Estimates, from a fitted model

Columns: ML-estimated band gap [eV]; ML-estimated compression modulus [GPa]; ML-estimated thermal conductivity [W/(m K)]
Mo$_2$SeBr$_2$: 1.56 25 1.7
Na2Sn2Te5 (Pna21): 1.02 18 0.54
Cs$_2$MgSe$_{1.96}$S$_{0.04}$O$_6$: 5.31 35 1.1
CsCl$_{0.1}$I$_{0.9}$: 6.02 13 0.78
Ga$_{1.99}$Hf$_{0.01}$O$_3$: 4.97 190 12
Na$_2$Cd$_3$S$_4$: 2.71 38 1.7
TlH$_3$Br$_4$: 4.54 10 0.59
Cs3.99BiP3Se7N0.01: 1.50 15 0.40